A fitted model's guesses (not calculations).

Task: estimate the ML-DFT-r2SCAN result for the ZrO2–Ta3Lu interface, with 4.5 interfacial O atoms per nm² (remark: a learned potential made the glass).
Answer: unrelaxed work of separation 3.99 J/m²

Q: What does ML-DFT-r2SCAN give for the Al2O3–IrRh interface, with 7 interfacial O atoms per nm² (remark: a learned potential made the glass)?
A: The unrelaxed work of separation is 1.50 J/m².

Task: estimate the ML-DFT-r2SCAN result for the HfO2–crystalline TiN interface (remark: a learned potential made the glass).
Answer: unrelaxed work of separation 1.80 J/m²

Task: estimate the ML-DFT-r2SCAN result for the Al2O3–crystalline Ta3V interface, with 2 interfacial O atoms per nm² (remark: a learned potential made the glass).
Answer: unrelaxed work of separation 2.79 J/m²

Task: estimate the ML-DFT-r2SCAN result for PdTa on amorphous ZrO2 with 2 O/nm² between them (remark: a learned potential made the glass).
Answer: unrelaxed work of separation 3.31 J/m²

Q: What does ML-DFT-r2SCAN give for the Al2O3–Ti3Fe interface (remark: a learned potential made the glass)?
A: The unrelaxed work of separation is 3.63 J/m².

Q: What does ML-DFT-r2SCAN give for the HfO2–crystalline Nb3CdC4 interface, with 2 interfacial O atoms per nm² (remark: a learned potential made the glass)?
A: The unrelaxed work of separation is 2.93 J/m².

Task: estimate the ML-DFT-r2SCAN result for the HfO2–Tc3Si interface, with 7 interfacial O atoms per nm² (remark: a learned potential made the glass).
Answer: unrelaxed work of separation 2.74 J/m²

Task: estimate the ML-DFT-r2SCAN result for Si3Tc on amorphous SiO2 (remark: a learned potential made the glass).
Answer: unrelaxed work of separation 0.48 J/m²

Task: estimate the ML-DFT-r2SCAN result for the Al2O3–ScTi interface (remark: a learned potential made the glass).
Answer: unrelaxed work of separation 4.35 J/m²

Task: estimate the ML-DFT-r2SCAN result for the SiO2–Zr3Mo interface (remark: a learned potential made the glass).
Answer: unrelaxed work of separation 2.97 J/m²

Task: estimate the ML-DFT-r2SCAN result for MoCd on amorphous ZrO2 (remark: a learned potential made the glass).
Answer: unrelaxed work of separation 0.81 J/m²